Machine-learning estimates, not calculations

Fe on Al's site next to N on O's site in α-Al2O3 (R-3c) was studied in surrogate HSE06 (remark: shallow levels aren't counted), where its ε(-1/-2) above the valence band maximum equals 5.24 eV.
Within ML-HSE06, Cd on Hf's site next to interstitial O in polar orthorhombic HfO2 (remark: shallow levels aren't counted) is found to have a location of ε(0/-2) above the valence band edge of 1.54 eV.
The first-neighbour pair formed by interstitial H and the Be-on-Ca substitution in fluorite CaF2 was studied in surrogate HSE06 (remark: shallow levels aren't counted), where its +1/-1 charge-state transition energy above the VBM equals 5.77 eV.
Within surrogate HSE06, the nearest-neighbour pair of one W atom in place of a host La atom and a single N atom replacing O in hexagonal La2O3 (P-3m1) (remark: shallow levels aren't counted) is found to have a +2/+1 ionization level above the VBM of 3.09 eV.
Within ML-HSE06, La on Zr's site next to Sn on Zr's site in monoclinic ZrO2 (remark: shallow levels aren't counted) is found to have a ε(+1/0) − E_V of 0.4 eV.
Within ML-HSE06, Mn at a site normally held by Al adjacent to a vacant N site in wurtzite AlN (P63mc) (remark: shallow levels aren't counted) is found to have a +3/+2 level relative to the VBM of 0.49 eV.
Within ML-estimated HSE06, Cl at a site normally held by C as a nearest neighbour of As on the C sublattice in 3C-SiC (remark: shallow levels aren't counted) is found to have a +4/+3 level relative to the VBM of 0.92 eV.
Within ML-estimated HSE06, C on N's site next to Mg on Si's site in beta-Si3N4 (P63/m) (remark: shallow levels aren't counted) is found to have a E(+1/0) − E_VBM of 1.23 eV.
Within surrogate HSE06, a complex of Al replacing a Sr atom and Be at a Sr site in tetragonal SrTiO3 (remark: shallow levels aren't counted) is found to have a +1/-1 level relative to the VBM of 3.38 eV.
A complex of a Sr_Ti substitution and a Zr atom occupying a Ti site in rutile TiO2 was studied in surrogate HSE06 (remark: shallow levels aren't counted), where its ε(0/-2) above the valence band maximum equals 0.71 eV.
A nearest-neighbor pair of a Sn_i interstitial and an extra, interstitial Li atom in rutile SnO2 (P42/mnm) was studied in ML-predicted HSE06 (remark: shallow levels aren't counted), where its transition level above valence band (+3/+2) equals 2.56 eV.
The nearest-neighbour configuration of a vacancy on the Ge sublattice and Bi at a site normally held by Ge in germanium was studied in ML-HSE06 (remark: shallow levels aren't counted), where its position of the -2/-3 level above the VBM equals 0.6 eV.
Hf substituting for Si next to Nb at a Si site in alpha-quartz SiO2 was studied in ML-estimated HSE06 (remark: shallow levels aren't counted), where its thermodynamic 0/-1 level above the valence band equals 5.7 eV.
Within estimated HSE06, the Ti_Mo-Li_i complex in bulk 2H-MoS2 (remark: shallow levels aren't counted) is found to have a ε(0/-1) above the valence band maximum of 0.19 eV.
A N_O substitution paired with a Nb_Si substitution in zircon, ZrSiO4 was studied in ML-HSE06 (remark: shallow levels aren't counted), where its transition level for +1/0 relative to the VBM equals 1.75 eV.
Ag at a site normally held by Si and a single As atom replacing Si on neighbouring sites in silicon was studied in surrogate HSE06 (remark: shallow levels aren't counted), where its E(0/-1) − E_VBM equals 0.83 eV.
One Si atom in place of a host O atom immediately neighbouring a single Mg atom replacing Ge in rutile GeO2 (P42/mnm) was studied in surrogate HSE06 (remark: shallow levels aren't counted), where its +5/+4 thermodynamic level (from VBM) equals 0.56 eV.
Within estimated HSE06, a nearest-neighbor pair of a Ta_Hf substitution and carbon in place of one zirconium atom in HfZrO4 (Pc) (an ordered alloy) (remark: shallow levels aren't counted) is found to have a transition level above valence band (-1/-2) of 4.68 eV.
The Be_C-Be_i complex in diamond was studied in estimated HSE06 (remark: shallow levels aren't counted), where its thermodynamic charge transition level (+1/0) from the valence band equals 0.62 eV.
The Si_O-H_i pair in bixbyite In2O3 was studied in estimated HSE06 (remark: shallow levels aren't counted), where its ε(+3/+1) above the valence band maximum equals 1.83 eV.
Within ML-HSE06, a complex of carbon in place of one nitrogen atom and molybdenum on the boron site in hexagonal BN (remark: shallow levels aren't counted) is found to have a transition level above valence band (+2/+1) of 1.31 eV.
Within ML-HSE06, Nb at a site normally held by Ge next to an empty Ge lattice site in zinc-blende SiGe (F-43m) (an ordered alloy) (remark: shallow levels aren't counted) is found to have a transition level above valence band (0/-1) of 0.41 eV.
Within estimated HSE06, Te substituting for N paired with a Cu atom at an interstitial site in wurtzite GaN (remark: shallow levels aren't counted) is found to have a transition level above valence band (+3/+2) of 0.06 eV.
A complex of an Al atom occupying a Hf site and a C_i interstitial in hafnon, HfSiO4 was studied in ML-estimated HSE06 (remark: shallow levels aren't counted), where its E(+1/0) − E_VBM equals 3.69 eV.